- corundum-type Mg4Nb2O9: ML-r2SCANh predicted minimum vertical gap between the valence and conduction bands 5.22 eV
- As4Zn2CN (P-3m1): ML-r2SCAN meta-GGA stiffness matrix element C12 50 GPa
- Zr2AuGe (#123): ML-r2SCAN meta-GGA dip reflectance 43.0 %
- TmNb3(PO4)6 (#146): ML-r2SCAN meta-GGA maximum piezoelectric energy-harvesting figure of merit (FOM) 0.20 GPa
- GeTa2O6 (C2/c): ML-HSE06 hybrid DFT predicted band-gap energy (incl. SOC) 3.36 eV
- Rb4Mg3Cl10 (#139): ML-r2SCAN+rVV10 shifted to the HSE06 gap direct absorption coefficient at 589 nm 0.0 per μm
- Ca2LaBi5 (#139): ML-r2SCAN meta-GGA minimum unscreened plasma frequency 4.42 eV
- LaIrNi2 (R3m): ML-r2SCAN meta-GGA energy width ΔE of the hyperbolic window 0.000 eV
- Mg5VIr6 (Immm): ML-r2SCAN meta-GGA (remark: probably metallic, and in good metals electrons carry most of the heat) κ_min 0.95 W m-1 K-1
- Cs4MoF7 (C2/m): ML-r2SCAN+U net spin moment 0.228 μB per atom
- Y2Ga9Co2Pt12W9 (#47): ML-r2SCAN meta-GGA average volume per atom 15.9 Å³ per atom
- CuS3 (#113): ML-r2SCAN meta-GGA non-SOC r2SCAN band gap 0.40 eV
- AlGaW2N6 (#119): ML-r2SCAN meta-GGA e⁻ polaron eff. mass 0.60 m_0
- BeS (P3): ML-r2SCAN+rVV10 stiffness matrix element C44 60.0 GPa
- Mo3CrB4 (#44): ML-r2SCAN meta-GGA reflectance trough wavelength 431 nm
- Mo3Al2Si4 (#21): ML-r2SCAN meta-GGA ρλ along the worst axis 36.3 ×10⁻¹⁶ Ω m²
- SrCaH4 (#62): ML-r2SCAN + SOC k-linear spin-splitting coefficient of the valence band 0.0000 eV Å
- CuZnNi2O4 (#140): ML-HSE06 hybrid DFT maximum atomic magnetic moment μ_max 1.65 μ_B
- Cs2ReI6 (#225): ML-r2SCAN+rVV10 K/G 1.94
- Gd5Sc11O24 (#1): ML-r2SCAN and HSE06 frequency of the highest polar LO mode 711 cm-1
- LaGaSn4 (P2/m): ML-r2SCAN+rVV10 hydrostatic bulk modulus 54 GPa
- Ti8In2Fe3CoSb5 (#123): ML-r2SCAN+rVV10 ρ0λ along the best axis 23.6 ×10⁻¹⁶ Ω m²
- P4/mmm SrNb4O6(001) on P-3c1 Mg4Nb2O9(0001): ML-r2SCAN+rVV10 with HSE06 band edges (remark: this method failed a lab check) barrier height ΦBp 4.39 eV
- SrRuUO6 (#1), temperature: 300 K: ML-r2SCAN meta-GGA cutoff frequency for 50% of the phonon heat transport 52.0 cm-1